Surrogate-model predictions

Formula & Space group & Case & Functional & Remark & Distance of the +2/+1 level below the conduction band [eV] \\
\hline
4H-SiC & P63mc & P on Si's site next to Zn on C's site & estimated HSE06 & shallow levels aren't counted & 3.04 \\